Within ML-r²SCAN, the (230) surface of Ag8PbSe6 (space group Pmn21) (from the bulk band edges) is found to have an ionization energy of 5.41 eV. Within ML-r2SCAN+rVV10 with HSE06 band edges, F on Se's site in WMoSe4 (space group P-6m2) (remark: further charges may be stable) is found to have a charge-state transition level (0/-) referenced to the VBM of 1.42 eV.